Surrogate-model predictions

Calculations on Re on Ti's site next to Se on O's site in anatase TiO2 (I41/amd) with surrogate DFT-HSE06 (remark: shallow levels aren't counted) yield a (3+/5+) CTL above the VBM of 1.53 eV.
Calculations on the W-As pair (W_{In}–As_{In}) in InGaZnO4 (IGZO) (#10) (chemically ordered alloy) with surrogate DFT-HSE06 (remark: shallow levels aren't counted) yield a (1+/2+) CTL above the VBM of 2.78 eV.
With ML-estimated DFT-HSE06, we obtain for the F-B pair (F_{i}–B_{C}) in zinc-blende silicon carbide (remark: shallow levels aren't counted) a (2-/1-) CTL above the VBM of 1.97 eV.
With estimated DFT-HSE06, we obtain for the Cr-Lu pair (Cr_{i}–Lu_{Hf}) in baddeleyite-type hafnium dioxide (remark: shallow levels aren't counted) a (3-/2-) CTL above the VBM of 5.67 eV.